Surrogate-model predictions

ML-predicted r2SCAN+rVV10 run on Pm-3m ZrRu(110) on I4/mmm SrGa4(103) finished: work of separation = 2.67 J/m²
ML-predicted r2SCAN+rVV10 run on B2 YAg(110)/orthorhombic Zr2Se(110) finished: work of separation = 2.15 J/m²
ML-predicted r2SCAN+rVV10 run on cubic TiN(100)/chalcopyrite MgGeP2(101) (remark: this method failed a lab check: work of separation) finished: work of separation = 0.92 J/m²
ML-predicted r2SCAN+rVV10 run on cubic LaTe(100)/trigonal HfS2(0001) (remark: this method failed a lab check: work of separation) finished: work of separation = 1.16 J/m²
ML-predicted r2SCAN+rVV10 run on tetragonal Ta2B(101)/tetragonal Zr3Te(100) finished: work of separation = 3.82 J/m²
ML-predicted r2SCAN+rVV10 run on NaTl-type LiGa(111)/hexagonal NbN(10-11) finished: work of separation = 2.53 J/m²
ML-predicted r2SCAN+rVV10 run on L10 MnPt(101)/tetragonal LuPO4(110) (remark: this method failed a lab check: work of separation) finished: work of separation = 0.93 J/m²
ML-predicted r2SCAN+rVV10 run on Al3Sc(111) on top of SrHfO3(001) (orthorhombic perovskite structure) (remark: this method failed a lab check: a work of adhesion's change between two substrates) finished: work of separation = 1.3 J/m²
ML-predicted r2SCAN+rVV10 run on fcc Pt(111)/orthorhombic Ba3P4(010) (remark: this method failed a lab check: work of separation) finished: work of separation = 2.03 J/m²
ML-predicted r2SCAN+rVV10 run on Pb(111) on top of Ta2B(101) (CuAl2 structure) (remark: this method has passed no lab check, and failed one on pairs that react) finished: work of separation = 2.36 J/m²
ML-predicted r2SCAN+rVV10 run on hexagonal Ru(0001)/trigonal SrMg2Bi2(10-11) (remark: this method failed a lab check: work of separation) finished: work of separation = 1.79 J/m²
ML-predicted r2SCAN+rVV10 run on cubic AcH2(111)/hexagonal YCu5(10-10) finished: work of separation = 1.67 J/m²